Estimated by a model fitted to DFT

surrogate HSE06 predicts that N on C's site next to interstitial Co in 4H-SiC (space group P63mc) (remark: shallow levels aren't counted) has a trap level E$_{t}$ − E$_{v}$ (0/1+) of 2.31 eV.
surrogate HSE06 predicts that $\mathrm{v_{Hf}}$-$\mathrm{Hf_{O}}$ in monoclinic hafnium oxide (remark: shallow levels aren't counted) has a trap level E$_{t}$ − E$_{v}$ (2-/0) of 3.79 eV.